{"compound": "LaNiAgSi2", "space_group": "I-4m2", "method": "ML-r2SCAN meta-GGA", "bare plasma frequency ωpl [eV]": 4.9}